compound; symmetry; functional; interband ε_2 at 1 eV
Nb4PbAs; P4/mcc; ML-DFT (r2SCAN); 37.6